Approximate values from a learned model (not first-principles results)

crystal & space group & functional & result \\
\hline
monoclinic potassium orthosilicate (K4SiO4) & Cc, no. 9 & ML-HSEsol & optical dielectric constant 2.36 \\
Ca5SeS4 & C2/m & ML-HSE06, on the structure from r2SCAN & high-frequency dielectric constant (HSE06) 4.54 \\
Sr4YMg4PO8 & R3 & ML-r²SCAN & optical dielectric constant 3.98 \\
AlGeSbO6 & P42nm & ML-r²SCAN & r2SCAN high-frequency relative permittivity 3.80 \\
orthorhombic lithium yttrium oxide LiYO2 & Pna2_1, no. 33 & ML-r²SCAN & optical dielectric constant 3.27 \\
Sr2ScSbO6 & Fm-3m & ML-HSE06 & optical dielectric constant 3.71 \\
orthorhombic ordered ZnSn0.5Ge0.5N2 & Pmn2_1, no. 31 & ML-r²SCAN & r2SCAN high-frequency relative permittivity 6.37 \\
Ba7RaP4Br4O16 & P-1 & ML-r²SCAN & optical dielectric constant 3.08 \\